# A fitted model's guesses for materials that may not exist

Calculations on the CoTe homobilayer with ML-r2SCAN+rVV10 (remark: this method failed a lab check) yield a work of separation of 0.368 J/m². Calculations on the CuC3NH4I homobilayer with ML-r2SCAN+rVV10 (remark: this method failed a lab check) yield a work of separation of 0.224 J/m². Calculations on the CuBiTa2Se6 bilayer (space group No. 148) with ML-r2SCAN+rVV10 (remark: this method failed a lab check) yield a work of separation of 0.342 J/m². With ML-r2SCAN+rVV10, we obtain for bilayer TaNi2Te2 (remark: this method failed a lab check) a work of separation of 0.371 J/m². With ML-r2SCAN+rVV10, we obtain for the GaBrSe homobilayer (remark: this method failed a lab check) a work of separation of 0.204 J/m². With ML-r2SCAN+rVV10, we obtain for the TaWSe4 homobilayer (remark: this method failed a lab check) a work of separation of 0.367 J/m². With ML-r2SCAN+rVV10, we obtain for the NbTe2I2 homobilayer (remark: this method failed a lab check) a work of separation of 0.238 J/m². With ML-r2SCAN+rVV10, we obtain for the AlOBr homobilayer (remark: this method failed a lab check) a work of separation of 0.224 J/m². Calculations on bilayer TiSiTe with ML-r2SCAN+rVV10 (remark: this method failed a lab check) yield a work of separation of 0.459 J/m². With ML-r2SCAN+rVV10, we obtain for the AgGaP2Se6 homobilayer (remark: this method failed a lab check) a work of separation of 0.266 J/m². Calculations on the CdInBS4 homobilayer with ML-r2SCAN+rVV10 (remark: this method failed a lab check) yield a work of separation of 0.332 J/m². With ML-r2SCAN+rVV10, we obtain for the MnOI homobilayer (remark: this method failed a lab check) a work of separation of 0.265 J/m².